Estimates for ideal, clean interfaces

Calculations on zinc ferrite (110) with a tetragonal barium titanate (210) overlayer with ML-estimated r²SCAN+rVV10 yield a W$_{sep}$ of 1.56 J/m². With ML-estimated r²SCAN+rVV10, we obtain for aluminum fluoride (10-14) with a hafnium monosilicide (001) overlayer (remark: this method failed a lab check: work of separation) a W$_{sep}$ of 0.73 J/m². With ML-estimated r²SCAN+rVV10, we obtain for PaAs(100) with a lutetium(10-10) overlayer a W$_{sep}$ of 2.36 J/m². With ML-estimated r²SCAN+rVV10, we obtain for praseodymium oxytelluride (101) with a tungsten mononitride (10-10) overlayer (remark: this method failed a lab check: work of separation) a W$_{sep}$ of 0.88 J/m². Calculations on C2/m CoGe(100) on P42/mbc PdSe(100) with ML-estimated r²SCAN+rVV10 (remark: this method failed a lab check: work of separation) yield a W$_{sep}$ of 1.9 J/m². Calculations on Mo$_3$Te$_4$(10-11) with a HoRh(100) overlayer with ML-estimated r²SCAN+rVV10 yield a W$_{sep}$ of 2.36 J/m². Calculations on Na$_2$HgO$_2$(110) with a cadmium tin phosphide (110) overlayer with ML-estimated r²SCAN+rVV10 yield a W$_{sep}$ of 0.48 J/m². With ML-estimated r²SCAN+rVV10, we obtain for the sodium(110)/rock salt-structured hafnium carbide (110) interface (remark: this method has passed no lab check, and failed one on pairs that react) a W$_{sep}$ of 1.63 J/m². With ML-estimated r²SCAN+rVV10, we obtain for Pnma ZrGe(110) on P41212 MgAs4(101) (remark: this method failed a lab check: work of separation) a W$_{sep}$ of 1.32 J/m². Calculations on ZrCoBi(110) with a Pd$_3$S(110) overlayer with ML-estimated r²SCAN+rVV10 (remark: this method failed a lab check: work of separation) yield a W$_{sep}$ of 2.94 J/m². Calculations on titanium dioxide (112) [I4$_1$/amd] with a Ni$_3$Sn$_4$(100) overlayer with ML-estimated r²SCAN+rVV10 (remark: this method failed a lab check: work of separation) yield a W$_{sep}$ of 1.11 J/m². Calculations on trigonal silica(10-10) with a LaRu$_2$(111) overlayer with ML-estimated r²SCAN+rVV10 (remark: this method failed a lab check: work of separation) yield a W$_{sep}$ of 3.15 J/m². With ML-estimated r²SCAN+rVV10, we obtain for cubic zirconia(111) with a trivanadium silicide (111) overlayer (remark: this method failed a lab check: work of separation) a W$_{sep}$ of 1.92 J/m². Calculations on Zr$_9$S$_2$(001) with a V$_3$S(110) overlayer with ML-estimated r²SCAN+rVV10 yield a W$_{sep}$ of 3.08 J/m². With ML-estimated r²SCAN+rVV10, we obtain for Ti$_4$O$_5$(001) with a Sr$_2$Nb$_5$O$_9$(001) overlayer a W$_{sep}$ of 1.54 J/m². Calculations on potassium bismuthide (10-10) with a thallium(I) oxide (0001) overlayer with ML-estimated r²SCAN+rVV10 yield a W$_{sep}$ of 0.33 J/m². With ML-estimated r²SCAN+rVV10, we obtain for the aluminum(001)/rock salt-structured zirconium carbide (110) interface (remark: this method has passed no lab check, and failed one on pairs that react) a W$_{sep}$ of 4.06 J/m². With ML-estimated r²SCAN+rVV10, we obtain for NaScO$_2$(10-11) with an AgScO$_2$(11-20) overlayer a W$_{sep}$ of 1.89 J/m². Calculations on AgScO$_2$(0001) with a BaAg$_2$(011) overlayer with ML-estimated r²SCAN+rVV10 (remark: this method failed a lab check: work of separation) yield a W$_{sep}$ of 2.63 J/m². Calculations on P4/nmm ZrSiS(001) on Pnnm Zr2Se(010) with ML-estimated r²SCAN+rVV10 yield a W$_{sep}$ of 1.59 J/m². Calculations on Hf$_3$AlN(001) with a copper(II) sulfide (0001) overlayer with ML-estimated r²SCAN+rVV10 yield a W$_{sep}$ of 2.95 J/m². Calculations on wurtzite copper(I) iodide (10-10) with an YPt$_3$(100) overlayer with ML-estimated r²SCAN+rVV10 (remark: this method failed a lab check: work of separation) yield a W$_{sep}$ of 1.75 J/m². With ML-estimated r²SCAN+rVV10, we obtain for potassium lanthanum sulfide (0001) with a strontium sulfide (100) overlayer a W$_{sep}$ of 0.23 J/m². With ML-estimated r²SCAN+rVV10, we obtain for zinc tungstate (010) with a TaNi$_3$(100) overlayer (remark: this method failed a lab check: work of separation) a W$_{sep}$ of 1.92 J/m².